Output of a DFT surrogate for materials that may not exist.

ML-HSE06 with spin–orbit coupling predicts that an InₓGa₁₋ₓP (x = 0.125)/Al₀.₅₆₂₅Ga₀.₄₃₇₅As₀.₀₆₂₅P₀.₉₃₇₅ heterostructure (substrate: GaAs(001)) (remark: this method failed a lab check) has a conduction-band edge of the second layer above that of the first layer of -0.23 eV. ML-r2SCAN gives CoLuLa₉C₆₀ (Amm2) a G of 79 GPa. ML-HSE06 with spin–orbit coupling gives a CdS₁₋ₓTeₓ (x = 0.25)/In₀.₆₂₅Ga₀.₃₇₅As₀.₉₃₇₅P₀.₀₆₂₅ heterostructure (substrate: MgSe(001)) (remark: this method failed a lab check) a valence-band edge of the first layer above that of the second layer of -0.64 eV. ML-r2SCAN+rVV10 with HSE06 band edges gives an Im-3m molybdenum(110)/Cc copper germanium selenide (010) Schottky contact (remark: this method failed a lab check) an electron Schottky barrier of -0.16 eV. ML-r2SCAN+rVV10 with HSE06 band edges gives a P4₂/mnm tantalum dioxide (100)/F-43m zinc telluride (110) Schottky contact, fit 2 (remark: this method failed a lab check) an electron Schottky barrier of 1.04 eV. ML-r2SCAN+rVV10 predicts that C₂H₂BrN₃Zn (P2₁/c) has a m_h* of 8.4 m_0. ML-r2SCAN predicts that amorphous Zr40Al34La26 oxide (remark: a learned potential made the glass) has a DC dielectric constant of 19.3. ML-HSE06 with spin–orbit coupling gives Al0.4375Ga0.5625As/AlAs0.125P0.6875Sb0.1875 on InP(001) (remark: this method failed a lab check) a valence-band edge of the first layer above that of the second layer of 0.20 eV. ML-r2SCAN+rVV10 predicts that a-NbZrOxNy (Nb:Zr = 95:5, O:N = 5:95) (remark: a learned potential made the glass) has an energy of formation ΔE_f of -1.32 eV per atom. ML-HSE06 on a learned potential's paths predicts that vacancy-mediated O self-diffusion in LaGeTaO₆ (P312) (ion charge: -2, path: the easiest) has an E_mig of 0.90 eV. ML-r2SCAN+rVV10 predicts that a-W₀.₇Bi₀.₃O₂.₅₅ (remark: a learned potential made the glass) has an energy of formation ΔE_f of -2.09 eV per atom. ML-HSE06 gives GaCr₅Sc₅GeTe₈ (Cmmm) a predicted band gap E_g of 0.00 eV. ML-PBEsol with spin–orbit coupling predicts that Mo₂Ga₃Mn₃ (F-43m) has an intrinsic resistivity at 300 K of 121 μΩ·cm. ML-HSE06 gives the F_O defect in Zn₃Ta₂O₈ (P2₁/c) (remark: further charges may be stable) a (+1/0) CTL above the VBM of 4.65 eV. ML-r2SCAN+rVV10 gives Fm-3m TiN(100) on F-43m CdSe(110), fit 2 (remark: this method failed a lab check) a work of interfacial separation of 0.63 J m-2. ML-HSE06 gives the N_S defect in ZnAgPS₄ (Pna2₁) (remark: further charges may be stable) a (+1/0) CTL above the VBM of 0.16 eV.